Surrogate-model predictions

## CaSO4(001) with a WSi2(001) overlayer
ML-predicted r2SCAN+rVV10 results
remark: this method failed a lab check: work of separation
W_sep: 0.4 J/m2